At the ML-DFT-r2SCAN level, La2AgSi3 [No. 69] shows a Re(ε) at 633 nm of 4.5.
According to ML-DFT-r2SCAN, Nb5AlSn2 [No. 140] has a Re(ε) at 633 nm of 2.1.
According to ML-DFT-r2SCAN, Pd6CuSb [No. 123] has a Re(ε) at 633 nm of -8.3.
According to ML-DFT-r2SCAN, Hf3Zr4PN8 [No. 2] has a Re(ε) at 633 nm of 6.5.